Estimates, from a fitted model

Columns: ML-estimated static dielectric constant ε_s; ML-estimated heat conductivity [W/(m K)]
Cu2SiO4 | 7.6, 5.4
YbNbTe6Cu2 | 16.7, 1.07
Bi2MnCoO6 | 28.8, 1.89
La2(CO3)3 | 9.2, 2.70
Ba2Ce0.018Dy0.1Ho0.9NbO6.04 | 40.1, 2.69
Li2NdTa2VO10 | 20.0, 1.55
CoFeO2 (#225) | 14.4, 7.7
SmTm2ClO4 | 12.8, 3.11